Estimates, from a fitted model

# ML-estimated bandgap [eV]; ML-estimated melting point [kelvin]; ML-estimated energy of formation [eV per atom]; ML-estimated Debye temperature [K]; ML-estimated thermal conductivity [W/(m K)]
La$_{2}$MgO$_{6}$: 4.25, 1944, -2.87, 438, 3.59
TeF$_{2}$: 3.08, 588, -1.66, 200, 1.89
Zn(BeN)$_{2}$: 3.57, 1775, -0.86, 767, 12.7
Ba$_{1.38}$Zn$_{0.5}$Ta$_{15}$O$_{32}$: 0.39, 1998, -2.92, 395, 2.51
CsMoV$_{2}$S$_{9}$: 1.13, 1036, -0.85, 196, 1.35
Hf0.01Zr0.99S2: 1.81, 1687, -1.77, 274, 7.5
BaCaAg2N2: 1.06, 1245, -0.43, 256, 1.82
BaInNi$_{4}$O$_{7}$: 1.76, 1843, -1.64, 385, 2.83